Estimated by a model fitted to DFT

When Pt2Si(101) (I4/mmm) on NaBr(100) (Fm-3m) is calculated with ML-estimated r2SCAN+rVV10 (remark: this method failed a lab check: work of separation), the work of separation is 0.48 J/m².
We ran ML-estimated r2SCAN+rVV10 on TlErS2(0001) (R-3m) on InSe(0001) (R3m) and found that its work of separation is 0.19 J/m².
When PrPt2(111) (Fd-3m) on TiAl(001) (P4/mmm) is calculated with ML-estimated r2SCAN+rVV10, the work of separation is 3.84 J/m².
When SiS2(110) (Ibam) on PrOCl(001) (P4/nmm) is calculated with ML-estimated r2SCAN+rVV10, the work of separation is 0.24 J/m².